Properties predicted by machine learning for real and hypothetical materials (not simulated directly):

Within ML-r²SCAN+rVV10 with HSE06 band edges, Pb(001)/CdF2(111) (fluorite structure) is found to have an n-type barrier height of 0.20 eV. Within ML-r²SCAN+rVV10 with HSE06 band edges, Mg(0001) on KBr(110) (rock salt structure) is found to have an n-type barrier height of 1.89 eV.